# Surrogate-model predictions for known or invented materials (not simulated directly)

cubic hafnium titanium oxide (Hf₁₅TiO₃₂) (space group Im3̄m, no. 229)
functional: ML-r²SCAN
hole mass: 1.81 m_e

rhombohedral Fr₂ZrTe₃O₁₂ (space group R3̄m, no. 166)
functional: ML-r²SCAN
hole mass: 3.01 m_e

monoclinic HfO(SO₄) (hafnium oxysulfate) (space group C2/c, no. 15)
functional: ML-r²SCAN
hole mass: 3.4 m_e

cubic Po₂TeOsS₅ (space group P2₁3, no. 198)
functional: ML-r²SCAN
hole mass: 1.61 m_e

monoclinic Ba₂SiSe₂S₂ (space group P2₁/m, no. 11)
functional: ML-r2SCAN+rVV10, without spin-orbit coupling, averaged at 300 K, over all directions
mean hole mass: 0.91 mₑ

triclinic C₈H₈O₂ (space group P1̄, no. 2)
functional: ML-r2SCAN+rVV10
hole mass: 4.8 m_e

trigonal Ca₃MgHf₃ZrO₁₂ (space group P3m1, no. 156)
functional: ML-r²SCAN
hole mass: 2.92 m_e

monoclinic dysprosium copper aluminum oxide (Dy₂CuAl₈O₁₆) (space group P2₁/c, no. 14)
functional: ML-r²SCAN
hole mass: 18.8 m_e

monoclinic C₇H₁₇NO₂Si (space group P2₁, no. 4)
functional: ML-r2SCAN+U
hole mass: 12.7 m_e

cubic barium strontium manganese oxide (BaSr₃Mn₄O₁₂) (space group Im3̄m, no. 229)
functional: ML-r2SCAN+U
hole mass: 1.34 m_e

NaCaPaS4 (space group Imma), carriers: holes
functional: ML-HSE06 with spin-orbit coupling where it matters, averaged at 300 K, over all directions
mean hole mass in HSE06: 1.66 mₑ

NaLiMg2VB2Br14 (space group P-1)
functional: ML-r2SCAN+U+rVV10
hole mass: 25.0 m_e

Cs3Na2Br5 (space group C2/m)
functional: ML-r2SCAN+rVV10
hole mass: 4.0 m_e

monoclinic C₈H₆AgN₃ (space group P2₁/c, no. 14)
functional: ML-r²SCAN
hole mass: 4.2 m_e

orthorhombic Ba₂CdGeO₄ (space group Pmn2₁, no. 31)
functional: an ML model of a calculation of effective masses (r2SCAN on HSE06's structure, without spin-orbit coupling)
mean hole mass: 1.11 mₑ

monoclinic Na₃PaCo₂CuNi₂O₉ (space group P2₁, no. 4)
functional: ML-r2SCAN+U
hole mass: 2.75 m_e

monoclinic C₁₀H₁₀RuP₄O₄ (space group P2₁/c, no. 14)
functional: ML-r2SCAN+rVV10
hole mass: 8.2 m_e

triclinic Ba₄Ra₂NbV₂Mo₃O₁₈ (space group P1̄, no. 2)
functional: ML-r2SCAN+U
hole mass: 2.60 m_e

monoclinic Y₄Pu₄Cu₃AgSe₁₂ (space group C2/m, no. 12)
functional: ML-r²SCAN
hole mass: 2.14 m_e

tetragonal Sr₄Mg₆Nb₅Tl₁₅O₃₀ (space group I4, no. 79)
functional: ML-r2SCAN+U
hole mass: 1.10 m_e

triclinic Ca₂MnCoNi₂F₁₄ (space group P1, no. 1)
functional: ML-r2SCAN+U
hole mass: 27.5 m_e

orthorhombic potassium sodium gallium arsenide (K₂NaGaAs₂) (space group Ibam, no. 72)
functional: ML-r2SCAN+rVV10
hole mass: 1.30 m_e

ErTaO4 (space group C2/c)
functional: ML-r²SCAN
hole mass: 2.15 m_e

orthorhombic lithium bismuth oxide (LiBi₃O₅) (space group Pna2₁, no. 33)
functional: ML-r²SCAN
hole mass: 3.10 m_e